{"formula": "Fe5Pt6Al", "sg": "Cmmm", "xc": "ML-r²SCAN", "plasma frequency [eV]": 5.41}